| crystal | symmetry | case | theory | E<sub>mig</sub> [eV] |
|---|---|---|---|---|
| YTc<sub>6</sub>Si<sub>2</sub> | I4/mmm, tetragonal | Tc vacancy migration, path: the easiest | ML-r²SCAN on a learned potential's paths | 1.88 |
| Tl<sub>2</sub>BiInS<sub>4</sub> | R-3m, rhombohedral | interstitial In diffusion, ion charge: 2, path: the easiest | ML-r²SCAN+rVV10 on a learned potential's paths | 0.74 |
| ScIn<sub>2</sub>CrS<sub>6</sub> | R3, rhombohedral | interstitial In diffusion, ion charge: 1, path: the easiest | ML-r²SCAN on a learned potential's paths | 1.04 |
| Bi<sub>2</sub>Se<sub>3</sub> | Pbcn, orthorhombic | Bi vacancy migration, ion charge: 3, path: the easiest | ML-HSE06 on a learned potential's paths | 0.99 |
| MgSi<sub>2</sub>Se<sub>5</sub> | C2/m, monoclinic | interstitial Si diffusion, ion charge: 3, path: the easiest | ML-HSE06 on a learned potential's paths | 0.70 |
| Ba<sub>2</sub>PbB<sub>6</sub>O<sub>12</sub> | R-3c, rhombohedral | Ba vacancy migration, ion charge: 2, path: the easiest | ML-r²SCAN on a learned potential's paths | 1.65 |
| Mg<sub>3</sub>Bi<sub>9</sub>O<sub>20</sub> | P1, triclinic | Mg vacancy migration, ion charge: 2, path: the easiest | ML-r²SCAN+U on a learned potential's paths | 2.23 |
| Sr<sub>2</sub>C | R-3m, rhombohedral | Sr vacancy migration, path: the easiest | ML-r²SCAN+rVV10 on a learned potential's paths | 0.48 |
| Li<sub>7</sub>Nb<sub>5</sub>C<sub>7</sub>N<sub>2</sub> | I-4, tetragonal | C vacancy migration, path: the easiest | ML-r²SCAN on a learned potential's paths | 2.15 |
| ZnTe | P6<sub>3</sub>mc, hexagonal | Te vacancy migration, ion charge: -2, path: the easiest | ML-r²SCAN on a learned potential's paths | 1.67 |
| Li<sub>8</sub>NbCdCo<sub>2</sub>Ru | Pmm2, orthorhombic | Nb vacancy migration, path: the easiest | ML-r²SCAN on a learned potential's paths | 1.66 |
| ordered ZnS<sub>0.25</sub>Se<sub>0.75</sub> | P-43m, cubic | Zn vacancy migration, ion charge: 2, path: the easiest | ML-HSE06 on a learned potential's paths | 1.13 |
| FePd<sub>3</sub> | I4/mmm, tetragonal | interstitial Pd diffusion, path: the easiest | ML-r²SCAN on a learned potential's paths | 0.22 |
| Sc16TaTi7 | P4mm | Sc migration by the vacancy mechanism, path: the easiest | ML-r²SCAN on a learned potential's paths | 0.56 |
| ordered Cd<sub>0.25</sub>Zn<sub>0.75</sub>Te | P-43m, cubic | Cd vacancy migration, ion charge: 2, path: the easiest | ML-HSE06 on a learned potential's paths | 1.23 |
| AlTeO<sub>4</sub> | C2/m, monoclinic | interstitial Al diffusion, ion charge: 3, path: the easiest | ML-HSE06 on a learned potential's paths | 1.02 |
| PbZrO3 | Pbam | Pb migration by the vacancy mechanism, charge: 2, path: the easiest | ML-r²SCAN on a learned potential's paths | 2.89 |
| NiF<sub>2</sub> | P4<sub>2</sub>/mnm, tetragonal | interstitial Ni diffusion, ion charge: 2, path: the easiest | ML-r²SCAN on a learned potential's paths | 0.95 |
| YSi<sub>2</sub> | Cmmm, orthorhombic | interstitial Si diffusion, path: the easiest | ML-r²SCAN on a learned potential's paths | 0.31 |
| BaIrAuBi<sub>2</sub> | P2<sub>1</sub>/m, monoclinic | interstitial Au diffusion, path: the easiest | ML-r²SCAN on a learned potential's paths | 0.43 |
| CaSr<sub>2</sub>Fe(PO<sub>4</sub>)<sub>3</sub> | Imma, orthorhombic | interstitial Ca diffusion, ion charge: 2, path: the easiest | ML-HSE06 on a learned potential's paths | 0.22 |
| Ba<sub>2</sub>Sr<sub>2</sub>S<sub>2</sub>O | I4/mmm, tetragonal | Ba vacancy migration, ion charge: 2, path: the easiest | ML-r²SCAN+rVV10 on a learned potential's paths | 1.03 |
| Li<sub>2</sub>UO<sub>3</sub> | Cmmm, orthorhombic | U vacancy migration, ion charge: 2, path: the easiest | ML-r²SCAN on a learned potential's paths | 2.48 |
| Dy<sub>2</sub>FeN<sub>3</sub> | Immm, orthorhombic | interstitial Fe diffusion, ion charge: 2, path: the easiest | ML-r²SCAN on a learned potential's paths | 1.15 |